ML-r2SCAN with HSE06 band edges predicts that Al substituting for C (AlC) in CaB<sub>2</sub>C<sub>2</sub> (I4/mcm) (remark: further charges may be stable) has a charge-state transition level (+/0) referenced to the VBM of 0.7 eV.